Approximate values from a learned model for known or invented materials (not calculations)

ML-DFT-r2SCAN predicts that BaNi4Si12 in Im-3 has a highest lattice vibrational frequency of 390 cm^-1.
ML-r2SCAN+rVV10 gives BF2H4NO3Zn2 in R3 a highest lattice vibrational frequency of 3665 cm^-1.
ML-DFT-r2SCAN predicts that CdSTeZn in P3m1 has a highest lattice vibrational frequency of 301 cm^-1.
ML-r2SCAN+U predicts that BaCaF7Fe in P2/c has a highest lattice vibrational frequency of 580 cm^-1.
ML-DFT-r2SCAN predicts that Ca2O5Te in C2/c has a highest lattice vibrational frequency of 779 cm^-1.
ML-r2SCAN+U predicts that huntite-type B4Fe3O12Sm has a highest lattice vibrational frequency of 1394 cm^-1.
ML-DFT-r2SCAN predicts that K2Li14Pb3O14 in Immm has a highest lattice vibrational frequency of 716 cm^-1.
ML-r2SCAN+rVV10 predicts that Cd4MnSeTe4 in I-4 has a highest lattice vibrational frequency of 199 cm^-1.
ML-DFT-r2SCAN gives KO8S2Y in P-1 a highest lattice vibrational frequency of 1289 cm^-1.
ML-r2SCAN+rVV10 predicts that Cu3Sc3Se17Sr9Zr in P-1 has a highest lattice vibrational frequency of 283 cm^-1.
ML-DFT-r2SCAN gives RbLiF2 in C2/c a highest lattice vibrational frequency of 634 cm^-1.
ML-DFT-r2SCAN gives La15LuO24 in C2 a highest lattice vibrational frequency of 547 cm^-1.